Task: estimate the ML-r2SCAN+rVV10 result for Sr4La3Cu3GeSe11 (P2).
Answer: phonon free energy at 1000 K -477 meV atom⁻¹

Task: estimate the ML-r2SCAN result for potassium thallium neptunium sulfide (KTl4Np3S12) (Im-3m).
Answer: heat of formation with spin-orbit effects included -1.01 eV atom⁻¹

Task: estimate the ML-r2SCAN result for Cs2TiF6 (P-3m1).
Answer: phonon free energy at 100 K 37.4 meV atom⁻¹

Q: What does ML-r2SCAN+rVV10 with HSE06 band edges give for the AgGaS2 (101) (I-42d)/InGaAs2 (001) (P-4m2) [zincblende (100)] heterojunction?
A: The electron barrier from InGaAs2 into AgGaS2 is 0.68 eV.

Q: What does ML-r2SCAN give for Th (Pmma)?
A: The bare intraband plasma frequency ħω_p is 5.81 eV.

Q: What does ML-r2SCAN+U give for Cu3OBr2 (C2/c)?
A: The modulus of the electron spin polarization P(E_F) is 22.4 %.

Task: estimate the ML-r2SCAN+U shifted to the HSE06 gap result for KMnBr2F (P4/mmm).
Answer: n(0) 1.75

Q: What does ML-r2SCAN with spin–orbit coupling give for H12B3P2N (Amm2)?
A: The conduction-band spin-splitting coefficient α is 0.0714 eV Å.